{"formula": "Ba7Mg(BRh3)6", "sg": "R-3, #148", "xc": "ML-DFT-r2SCAN", "plasma frequency ωp [eV]": 2.3}
{"formula": "TaSi2 contact on diamond(111)", "xc": "ML-DFT-r2SCAN", "interfacial energy σ [J m-2]": 3.6}